Surrogate-model predictions.

Formula & Method & Remark & Schottky barrier to the conduction band [eV] \\
\hline
single-layer BiOI contacted by Pt₃Sn(111) & ML-r2SCAN+rVV10 with HSE06 band edges & this method failed a lab check & 0.02 \\
single-layer PtS₂ contacted by Ti₃C₂Cl₂ & ML-r2SCAN+rVV10 with HSE06 band edges & this method failed a lab check & 0.45 \\
single-layer α-In₂Se₃ (octahedral In down) contacted by Nb(100) & ML-r2SCAN+rVV10 with HSE06 band edges & this method failed a lab check & 0.08 \\
single-layer α-In₂Se₃ (tetrahedral In down) contacted by NbN(100) & ML-r2SCAN+rVV10 with HSE06 band edges & this method failed a lab check & 0.00 \\